{"compound": "Bi₇Nb₃O₁₈", "space_group": "P1, triclinic", "system": "chlorine substitutional on oxygen (ClO), in the growth that favours it most", "method": "ML-r²SCAN with HSE06 band edges", "remark": "further charges may be stable", "formation energy with Fermi level in mid gap [eV]": 1.51}
{"compound": "Ir2ZnC", "space_group": "R3m", "method": "ML-DFT-r2SCAN", "phonon-limited resistivity at 300 K [μΩ cm]": 14.3}
{"compound": "MoTe₂ (001) [P2₁/m] on top of BaCu₂Se₂ (100) [Pnma]", "method": "ML-r²SCAN+rVV10 with HSE06 band edges", "remark": "this method failed a lab check", "electron barrier [eV]": 1.25}
{"compound": "Cs₂Cr₂O₇", "space_group": "P2₁/c, monoclinic", "system": "fluorine substitutional on oxygen (FO)", "method": "ML-DFT-HSE06", "remark": "further charges may be stable", "transition level above valence band (+1/0) [eV]": 2.12}
{"compound": "Ru₂HfGa", "space_group": "Fm3̄m, cubic", "method": "ML-DFT-r2SCAN", "shear modulus [GPa]": 86}
{"compound": "RuAl(110) on Zr-ended CaZrO3(010) (orthorhombic perovskite structure)", "method": "ML-r²SCAN+rVV10 with HSE06 band edges", "electron barrier [eV]": 2.28}
{"compound": "(112) CaSm₂FeS₅ surface", "space_group": "I4/mcm, tetragonal", "method": "ML-DFT-r2SCAN", "adsorption energy of CO by r2SCAN [eV]": -0.78}
{"compound": "SrSc₃MoClO₈", "space_group": "P4/nbm, tetragonal", "system": "oxygen monovacancy (VO)", "method": "ML-DD-RSH-CAM", "remark": "further charges may be stable", "transition level above valence band (+1/0) [eV]": 4.24}
{"compound": "(101̄2) Sr₄Fe₃Sb₆Mo₉P₂ surface", "space_group": "P6̄m2, hexagonal", "method": "ML-DFT-PBEsol", "surface energy [J/m2]": 1.25}
{"compound": "Cmcm ZrSi2(001) on R-3m RbLaO2(0001)", "method": "ML-r²SCAN+rVV10 with HSE06 band edges", "remark": "this method failed a lab check", "electron barrier [eV]": 4.12}
{"compound": "(112̄0) Cu₄Zr₇S₁₆ surface", "space_group": "R3m, rhombohedral", "method": "ML-DFT-r2SCAN", "ionization energy [eV]": 5.59}
{"compound": "amorphous Ti₀.₇Y₀.₃O₁.₃₅N₀.₃₄/Si stack", "method": "ML-r²SCAN with hybrid band edges", "remark": "a learned potential made the glass; this method failed a lab check", "electron barrier [eV]": 0.23}
{"compound": "Sc4Nb5C9", "space_group": "P-6m2", "method": "ML-DFT-r2SCAN", "shear modulus [GPa]": 158}
{"compound": "Y₂V₄Al₃C₃", "space_group": "Pmmn, orthorhombic", "method": "ML-DFT-PBEsol", "shear modulus [GPa]": 99}
{"compound": "a-Si₀.₄₅Y₀.₃₃La₀.₂₂O₀.₉₄N₀.₅₃", "method": "ML-DFT-HSE06", "remark": "a learned potential made the glass", "predicted gap with tail states [eV]": 4.09}
{"compound": "amorphous Ge₀.₇Hf₀.₃O₁.₂₂N₀.₅₂/4H-SiC stack", "method": "ML-r²SCAN with hybrid band edges", "remark": "a learned potential made the glass; this method failed a lab check", "electron barrier [eV]": 0.11}